Calculated results with some random noise added

According to approximate HSE06, C replacing a N atom paired with a Si atom occupying a B site in cubic BN has a thermodynamic charge transition level (+1/0) from the valence band of 0.41 eV.

At the approximate HSE06 level, F in place of one N atom paired with a Ga vacancy in wurtzite GaN shows a thermodynamic +2/+1 level above the valence band of 0.19 eV.